MnIrSb$_6$ (space group C2/m, no. 12) by ML-r2SCAN+rVV10 → A^U 0.37
Sn(100) in contact with LaOCl(001) by ML-r2SCAN+rVV10 (remark: this method failed a lab check) → min(W$_{sep}$, 2γ_metal) 0.268 J/m2